These calculated values have been blurred a little, so none is exact.

[approximate hybrid DFT (HSE06)] The binding energy Eb (positive means attraction) for neutral pair from neutral constituents for a defect pair of H at an interstitial site and a Zn substitutional in diamond cubic silicon is 1.97 eV.
The short answer is that the approximate hybrid DFT (HSE06) binding energy Eb (positive means attraction) for neutral pair from neutral constituents for a defect pair of Cu at an interstitial site and a N substitutional on O in monoclinic hafnium oxide is 4.15 eV.
For In on Si's site next to a vacancy of Si in diamond cubic Si (Fd-3m), the binding energy Eb (positive means attraction) for neutral pair from neutral constituents expected from approximate hybrid DFT (HSE06) is 2.33 eV.
The binding energy Eb (positive means attraction) for neutral pair from neutral constituents for Al on Si's site next to Ge on Si's site in 4H-SiC (P63mc), according to approximate hybrid DFT (HSE06), is 0.43 eV.
Approximate hybrid DFT (HSE06) predicts the binding energy Eb (positive means attraction) for neutral pair from neutral constituents for a defect pair of a N substitutional on O and a Mg substitutional on Hf in monoclinic HZO (HfZrO4) (Pc, No. 7, ordered alloy) (remark: the host may rearrange around Mg_Hf–N_O(0); the host may rearrange around Mg_Hf(0)) to be 2.98 eV.
What does approximate hybrid DFT (HSE06) give for the binding energy Eb (positive means attraction) for neutral pair from neutral constituents of Al on Si's site next to B on Si's site in HfSiO4 (I41/amd) (remark: Al_Si–B_Si can rearrange into a lower defect)? about 0.58 eV.
In approximate hybrid DFT (HSE06), the binding energy Eb (positive means attraction) for neutral pair from neutral constituents associated with a tellurium–cadmium divacancy in cubic cadmium telluride is about 2.60 eV.
Approximate hybrid DFT (HSE06) | a defect pair of an Al monovacancy and a C substitutional on N in w-aluminum nitride (remark: C_N–v_Al(0) can rearrange into a lower defect; C_N–v_Al can rearrange into a lower defect; v_Al can rearrange into a lower defect) | binding energy Eb (positive means attraction) for neutral pair from neutral constituents | about 2.08 eV
For a divacancy (V2) in alpha-germanium (remark: v_Ge–v_Ge(0) may not be converged), we find the approximate hybrid DFT (HSE06) binding energy Eb (positive means attraction) for neutral pair from neutral constituents to be about 2.04 eV.
The approximate hybrid DFT (HSE06) prediction for the binding energy Eb (positive means attraction) for neutral pair from neutral constituents of a defect pair of a C monovacancy and a F substitutional on C in 4H-silicon carbide is 2.1 eV.
The approximate hybrid DFT (HSE06) data give the binding energy Eb (positive means attraction) for neutral pair from neutral constituents for a defect pair of a Zn substitutional on In and a Mo substitutional on In in bixbyite indium oxide (Ia-3, No. 206) as 2.6 eV.
For the binding energy Eb (positive means attraction) for neutral pair from neutral constituents of a defect pair of interstitial O and a Hf substitutional on Y in bixbyite yttrium oxide, approximate hybrid DFT (HSE06) yields about 2.84 eV.
Modelling a defect pair of a Be substitutional on Al and a B substitutional on Al in wurtzite aluminum nitride (P63mc, No. 186) with approximate hybrid DFT (HSE06), one finds that the binding energy Eb (positive means attraction) for neutral pair from neutral constituents is 0.79 eV.
Question: For Nb on Mo's site next to a vacancy of Mo in 2H-MoS2 (P63/mmc), what is the binding energy Eb (positive means attraction) for neutral pair from neutral constituents in approximate hybrid DFT (HSE06)? Answer: about 0.59 eV.
